These calculated values have been blurred a little, so none is exact.

The pairing energy (neutral defects, energy cost of separating the pair) that approximate HSE06 assigns to a complex of a substitutional Hf impurity at the Si site and a substitutional P impurity at the Si site in alpha-quartz silicon dioxide (P3₂21) is about 0.44 eV.
For Nb₃Al₂C(110) [P4₁32]/SiTe₂(0001) [P3̄m1], we find the approximate r2SCAN+rVV10 work of separation to be 2.37 J/m2.
The short answer is that the approximate r2SCAN with hybrid band edges VBM of GaN relative to Al₀.₅Ti₀.₅O₁.₂₇N₀.₃₂ for GaN with an a-Al₀.₅Ti₀.₅O₁.₂₇N₀.₃₂ overlayer (remark: a learned potential made the glass) is about 0.4 eV.
System: a Σ3(112) grain boundary in Mo with S for its roomy atom and S for its tight atom; functional: approximate r2SCAN; segregation energy normalised per defect: about -1.6 eV.
Modelling Cuᵢ migration in rutile stannic oxide (P4₂/mnm, +1 charge state) with approximate r2SCAN, one finds that the ΔE_m ([0 0 1] direction) is about 0.3 eV.
